Machine-learning estimates, not calculations

estimated r2SCAN+rVV10 run on trigonal TiTe2(0001) on an orthorhombic CoGe2(111) substrate finished: W_sep = 0.62 J m-2
estimated r2SCAN+rVV10 run on tetragonal Bi2O2Se(103) on a cubic RbAu(110) substrate finished: W_sep = 0.59 J m-2
estimated r2SCAN+rVV10 run on α-W(100) on a tetragonal MgH2(101) substrate (remark: this method failed a lab check: work of separation) finished: W_sep = 2.73 J m-2
estimated r2SCAN+rVV10 run on orthorhombic ZrSi(010) on a cubic ZnS(100) substrate (remark: this method failed a lab check: work of separation) finished: W_sep = 1.45 J m-2
estimated r2SCAN+rVV10 run on tetragonal VNi3(101) on a L12 Ni3Si(111) substrate finished: W_sep = 4.71 J m-2
estimated r2SCAN+rVV10 run on cubic Rb2TeCl6(100) on a cubic CsH(100) substrate finished: W_sep = 0.23 J m-2
estimated r2SCAN+rVV10 run on Fm-3m Al(110) on Pm-3m CsPbBr3(110) (remark: this method failed a lab check: work of separation) finished: W_sep = 0.43 J m-2
estimated r2SCAN+rVV10 run on oP10-CrB4(100) on a fcc Pt(111) substrate finished: W_sep = 4.51 J m-2
estimated r2SCAN+rVV10 run on P-6m2 ZrTe(10-11) on P63mc CdSe(11-20) (remark: this method failed a lab check: work of separation) finished: W_sep = 1.43 J m-2
estimated r2SCAN+rVV10 run on rhombohedral PdCoO2(01-12) on a cubic Nb3Ge(111) substrate finished: W_sep = 3.38 J m-2
estimated r2SCAN+rVV10 run on monoclinic ZrTe3(001) on an α2-Ti3Al(0001) substrate finished: W_sep = 1.76 J m-2
estimated r2SCAN+rVV10 run on fcc Cu(100) on an orthorhombic NiSi(011) substrate finished: W_sep = 3.02 J m-2
estimated r2SCAN+rVV10 run on pyrite-type RuSe2(100) on a hexagonal LaSeF(10-10) substrate finished: W_sep = 0.71 J m-2
estimated r2SCAN+rVV10 run on tetragonal Hf5Te4(110) on a hexagonal MgTe(10-10) substrate (remark: this method failed a lab check: work of separation) finished: W_sep = 0.75 J m-2
estimated r2SCAN+rVV10 run on trigonal SiTe2(0001) on an orthorhombic AgCuS(001) substrate (remark: this method failed a lab check: work of separation) finished: W_sep = 0.82 J m-2
estimated r2SCAN+rVV10 run on cubic YbHg(100) on a fcc Cu(100) substrate finished: W_sep = 2.65 J m-2